Surrogate-model predictions.

Calculations on the F(O) defect in CsScMo2O8 (P-3m1) with ML-HSE06 (remark: further charges may be stable) yield a transition level above valence band (+1/0) of 3.95 eV. Calculations on the F(O) defect in Ca5Ga6O14 (Cmc2_1) with ML-r2SCAN with HSE06 band edges (remark: further charges may be stable) yield a transition level above valence band (+1/0) of 4.30 eV. With ML-r2SCAN+rVV10 with HSE06 band edges, we obtain for N on Ge's site in Sr3GeO (Pnma) (remark: further charges may be stable) a transition level above valence band (+1/0) of 0.38 eV. With ML-r2SCAN with HSE06 band edges, we obtain for Eu on La's site in La3BeAlS7 (P63) (remark: further charges may be stable) a transition level above valence band (+1/0) of 0.29 eV. With ML-r2SCAN with HSE06 band edges, we obtain for the Fe(Fr) defect in FrPrF4 (Pnma) (remark: further charges may be stable; 4f levels left out) a transition level above valence band (+1/0) of 4.87 eV. Calculations on the N(Al) defect in Al11O15N (P1) with ML-HSE06 (remark: further charges may be stable) yield a transition level above valence band (+1/0) of 1.00 eV. With ML-DD-RSH-CAM, we obtain for the Al(Be) defect in BeAl4S7 (Pmn2_1) (remark: further charges may be stable) a transition level above valence band (+1/0) of 4.07 eV. With ML-HSE06, we obtain for the Pm(Zn) defect in ZnAlON (Pmc2_1) (remark: further charges may be stable; 4f levels left out) a transition level above valence band (+1/0) of 3.42 eV. With ML-HSE06, we obtain for the In(Ag) defect in Ag2In2Te3S (C2) (remark: further charges may be stable) a transition level above valence band (+1/0) of 0.99 eV. Calculations on the Zn(i) defect in ZnSiO3 (R-3) with ML-r2SCAN with HSE06 band edges (remark: further charges may be stable) yield a transition level above valence band (+1/0) of 5.33 eV. With ML-HSE06, we obtain for the Li(i) defect in Ag2GeO3 (P2_12_12_1) (remark: further charges may be stable) a transition level above valence band (+1/0) of 1.25 eV. Calculations on P on Si's site in SiC (F-43m) with ML-r2SCAN with HSE06 band edges (remark: further charges may be stable) yield a transition level above valence band (+1/0) of 2.20 eV. Calculations on interstitial Te in Ca2TeSe (P3m1) with ML-HSE06 (remark: further charges may be stable) yield a transition level above valence band (+1/0) of 0.46 eV. With ML-r2SCAN+rVV10 with HSE06 band edges, we obtain for the Sr(i) defect in Sr2ZnZrS5 (Cmc2_1) (remark: further charges may be stable) a transition level above valence band (+1/0) of 2.01 eV. Calculations on the Fe(Mg) defect in MgZrN2 (I4_1/amd) with ML-HSE06 (remark: further charges may be stable) yield a transition level above valence band (+1/0) of 1.05 eV. With ML-HSE06, we obtain for the Se(Te) defect in ordered ZnTe0.5Se0.5 (Pna2_1) (remark: further charges may be stable) a transition level above valence band (+1/0) of 0.01 eV. With ML-HSE06, we obtain for the Br(S) defect in RbPt2S3 (R-3m) (remark: further charges may be stable) a transition level above valence band (+1/0) of 1.23 eV. Calculations on the Sr(Ag) defect in Ag2V4O11 (C2/m) with ML-HSE06 (remark: further charges may be stable) yield a transition level above valence band (+1/0) of 1.88 eV. Calculations on the Zr(Y) defect in SrYF5 (C2/c) with ML-DD-RSH-CAM (remark: further charges may be stable) yield a transition level above valence band (+1/0) of 8.86 eV. With ML-HSE06, we obtain for the Al(Zn) defect in MgHgZn2S4 (I-42m) (remark: further charges may be stable) a transition level above valence band (+1/0) of 2.66 eV. Calculations on interstitial Ti in Zr3TiO8 (I-42m) with ML-HSE06 (remark: further charges may be stable) yield a transition level above valence band (+1/0) of 4.25 eV. Calculations on the H(i) defect in orthorhombic Sc2Mo3O12 with ML-DD-RSH-CAM (remark: further charges may be stable) yield a transition level above valence band (+1/0) of 5.37 eV. Calculations on the La(Fe) defect in Fe2MoO6 (Pbcn) with ML-r2SCAN with HSE06 band edges (remark: further charges may be stable) yield a transition level above valence band (+1/0) of 0.88 eV. Calculations on the W(Ca) defect in CaWO4 (C2/c) with ML-DD-RSH-CAM (remark: further charges may be stable) yield a transition level above valence band (+1/0) of 5.39 eV.